About these data: all values are estimated by a machine-learned model of the named method and are neither calculated nor measured. Some random noise has been added.

Using surrogate hybrid DFT (HSE06), we find that the binding energy Eb (energy released on pairing) for neutral pair from neutral constituents for vanadium at a substitutional site complexed with a sulfur interstitial in silicon is 1.93 eV.
Our surrogate hybrid DFT (HSE06) estimate of the E$_{b}$ (positive if bound) for neutral pair from neutral constituents for Pt on Ge's site next to interstitial vanadium in zinc-blende SiGe (F-43m, an ordered alloy) is 1.9 eV.
With exchange and correlation described by surrogate hybrid DFT (HSE06), the binding energy (positive if they attract) (between neutral defects) for a complex of an interstitial Sc atom and an interstitial Ti atom (Scᵢ–Tiᵢ) in Si-I is 1.1 eV.
In the surrogate hybrid DFT (HSE06) description of an extra tungsten atom between lattice sites held at a monovacancy with four Ge substituted in its first shell in diamond cubic elemental silicon (remark: all defects neutral), the interstitial-to-cluster binding energy is 3.0 eV.
For the binding energy (positive if they attract) (between neutral defects) of In on Ge's site next to interstitial Au in zinc-blende SiGe (F-43m, an ordered alloy), surrogate hybrid DFT (HSE06) yields 1.1 eV.
In the case of the As_{Ge}-Br_{Ge} complex in Ge, the complex binding energy (positive if bound) for neutral pair from neutral constituents from surrogate hybrid DFT (HSE06) is about 1.2 eV.
For reference, the surrogate hybrid DFT (HSE06) binding energy E_b (neutral defects, positive if bound) for a vanadium interstitial neighboring a Be dopant on a Si site in zinc-blende Si0.5Ge0.5 (ordered alloy) is 2.28 eV.
Our surrogate hybrid DFT (HSE06) estimate of the E_bind (neutral pair from neutral constituents, positive = bound) for a complex of a substitutional Mg dopant and a substitutional Si dopant in diamond-cubic Ge (Fd-3m, No. 227) is 0.0 eV.
Using surrogate hybrid DFT (HSE06), we find that the binding energy for neutral pair from neutral constituents (isolated defects minus complex) for the Co-Sn pair (Co_Si–Sn_Si) in zinc-blende SiGe (ordered mixed crystal) is 0.0 eV.
Turning to a vacancy with three In and one Te on neighbouring lattice sites in diamond-cubic Ge (Fd-3m) (remark: all defects neutral), the surrogate hybrid DFT (HSE06) total vacancy-dopant binding energy amounts to 5.2 eV.
Method: surrogate hybrid DFT (HSE06); property: binding energy (positive if they attract) (between neutral defects); structure: the $\mathrm{Pd_{i}}$–$\mathrm{C_{i}}$ pair in elemental silicon; value: about 1.17 eV.
[surrogate hybrid DFT (HSE06)] The association energy for neutral defects (positive = bound) for a substitutional Ta impurity next to Ta at an interstitial site (Ta_Ge–Ta_i) in diamond-cubic Ge (Fd-3m, #227) is 1.9 eV.
